{"compound": "P4/nmm ZrSiS(001) on Fm-3m LaP(100)", "method": "ML-r²SCAN+rVV10 with HSE06 band edges", "remark": "this method failed a lab check", "electron barrier [eV]": -0.01}
{"compound": "Fm-3m Al(100) on Fm-3m BaO(100), fit 2", "method": "ML-r²SCAN+rVV10 with HSE06 band edges", "remark": "this method failed a lab check", "electron barrier [eV]": 0.55}
{"compound": "P2_1/m MoTe2(001)/Fm-3m CsH(100) interface", "method": "ML-r²SCAN+rVV10 with HSE06 band edges", "remark": "this method failed a lab check", "electron barrier [eV]": 2.83}
{"compound": "Pm-3m ZrRh3(110)/Fm-3m LiBr(100) interface", "method": "ML-r²SCAN+rVV10 with HSE06 band edges", "remark": "this method failed a lab check", "electron barrier [eV]": 2.68}
{"compound": "Pm-3m RuAl(100)/R-3 La4Ti3O12(0001) interface", "method": "ML-r²SCAN+rVV10 with HSE06 band edges", "remark": "this method failed a lab check", "electron barrier [eV]": 0.78}
{"compound": "I4/mmm ZrH2(101)/R-3m CaCN2(01-12) interface", "method": "ML-r²SCAN+rVV10 with HSE06 band edges", "remark": "this method failed a lab check", "electron barrier [eV]": 1.98}
{"compound": "Fm-3m Co(111)/R-3c Fe2O3(0001) interface", "method": "ML-r²SCAN+rVV10 with HSE06 band edges", "remark": "this method failed a lab check", "electron barrier [eV]": 1.28}
{"compound": "I4/mmm SrGa4(112)/R3m GeTe(11-20) interface", "method": "ML-r²SCAN+rVV10 with HSE06 band edges", "remark": "this method failed a lab check", "electron barrier [eV]": 0.54}
{"compound": "Cmcm ZrSi2(010) on R-3c LaAlO3(11-20)", "method": "ML-r²SCAN+rVV10 with HSE06 band edges", "remark": "this method failed a lab check", "electron barrier [eV]": 1.08}
{"compound": "Cmcm ScGe2(010)/Pnma CaSnO3(100) interface", "method": "ML-r²SCAN+rVV10 with HSE06 band edges", "remark": "this method failed a lab check", "electron barrier [eV]": -0.02}
{"compound": "Fm-3m Pd(111)/I-42d AgGaSe2(101) interface", "method": "ML-r²SCAN+rVV10 with HSE06 band edges", "remark": "this method failed a lab check", "electron barrier [eV]": 0.51}
{"compound": "P4/nmm ZrSiS(001)/Pm-3m KZnF3(100) interface", "method": "ML-r²SCAN+rVV10 with HSE06 band edges", "remark": "this method failed a lab check", "electron barrier [eV]": 3.13}
{"compound": "Fd-3m LaPt2(111)/C2/m Ga2O3(100) interface", "method": "ML-r²SCAN+rVV10 with HSE06 band edges", "remark": "this method failed a lab check", "electron barrier [eV]": 0.05}
{"compound": "Fm-3m InTe(100)/P6_3/mmc InGaO3(0001) interface", "method": "ML-r²SCAN+rVV10 with HSE06 band edges", "remark": "this method failed a lab check", "electron barrier [eV]": -0.20}
{"compound": "P6/mmm TaB2(10-11)/P2_1/m ZrS3(001) interface", "method": "ML-r²SCAN+rVV10 with HSE06 band edges", "remark": "this method failed a lab check", "electron barrier [eV]": 0.18}
{"compound": "Fm-3m TiN(100)/P-62m CaAgAs(10-10) interface", "method": "ML-r²SCAN+rVV10 with HSE06 band edges", "remark": "this method failed a lab check", "electron barrier [eV]": 0.08}
{"compound": "P4132 Ta3Al2C(110) on Pnnm PtO2(110)", "method": "ML-r²SCAN+rVV10 with HSE06 band edges", "remark": "this method failed a lab check", "electron barrier [eV]": 0.88}
{"compound": "Fm-3m ZrC(100)/P6_3/mmc BaAgSb(0001) interface, fit 2", "method": "ML-r²SCAN+rVV10 with HSE06 band edges", "remark": "this method failed a lab check", "electron barrier [eV]": 0.94}
{"compound": "Pm-3m FeNi3(100) on I4/mmm Sr3Ti2O7(001)", "method": "ML-r²SCAN+rVV10 with HSE06 band edges", "remark": "this method failed a lab check", "electron barrier [eV]": 0.24}
{"compound": "Pm-3m RuAl(100)/P2/c InTaO4(110) interface", "method": "ML-r²SCAN+rVV10 with HSE06 band edges", "remark": "this method failed a lab check", "electron barrier [eV]": 1.87}
{"compound": "P21/c MoO2(10-1) on Pnnm FeSe2(101)", "method": "ML-r²SCAN+rVV10 with HSE06 band edges", "remark": "this method failed a lab check", "electron barrier [eV]": 1.12}
{"compound": "P-6m2 MoP(0001)/R-3 NaBiO3(0001) interface", "method": "ML-r²SCAN+rVV10 with HSE06 band edges", "remark": "this method failed a lab check", "electron barrier [eV]": -0.79}
{"compound": "Fm-3m Pb(100) on Cmc21 K2Se3(010)", "method": "ML-r²SCAN+rVV10 with HSE06 band edges", "remark": "this method failed a lab check", "electron barrier [eV]": 0.29}
{"compound": "Pm-3m LaMg(100)/I4/mmm Ba3In2O6(001) interface", "method": "ML-r²SCAN+rVV10 with HSE06 band edges", "remark": "this method failed a lab check", "electron barrier [eV]": -0.46}
{"compound": "Fm-3m NiSi2(110)/Pm-3m LaAlO3(110) interface", "method": "ML-r²SCAN+rVV10 with HSE06 band edges", "remark": "this method failed a lab check", "electron barrier [eV]": 0.74}
{"compound": "Ccce AuSn4(010)/R-3c Ba3W2O9(01-12) interface", "method": "ML-r²SCAN+rVV10 with HSE06 band edges", "remark": "this method failed a lab check", "electron barrier [eV]": 1.22}
{"compound": "Pm-3m RuAl(110)/Pn-3m SiC2N4(111) interface", "method": "ML-r²SCAN+rVV10 with HSE06 band edges", "remark": "this method failed a lab check", "electron barrier [eV]": 2.83}
{"compound": "Fm-3m Cu(100)/Cmcm Ta3N5(001) interface", "method": "ML-r²SCAN+rVV10 with HSE06 band edges", "remark": "this method failed a lab check", "electron barrier [eV]": 0.38}
{"compound": "Fm-3m PtSn2(111) on P-3m1 La2O3(0001)", "method": "ML-r²SCAN+rVV10 with HSE06 band edges", "remark": "this method failed a lab check", "electron barrier [eV]": 2.18}
{"compound": "P6_3/mmc WB2(0001)/I-42m Ag2ZnSnS4(103) interface", "method": "ML-r²SCAN+rVV10 with HSE06 band edges", "remark": "this method failed a lab check", "electron barrier [eV]": 0.45}
{"compound": "P63/mmc Mg(0001) on R-3c Al2O3(0001)", "method": "ML-r²SCAN+rVV10 with HSE06 band edges", "remark": "this method failed a lab check", "electron barrier [eV]": 3.81}
{"compound": "P63/mmc NiSb(0001) on I4/m Mo2Te5(100), fit 2", "method": "ML-r²SCAN+rVV10 with HSE06 band edges", "remark": "this method failed a lab check", "electron barrier [eV]": 0.57}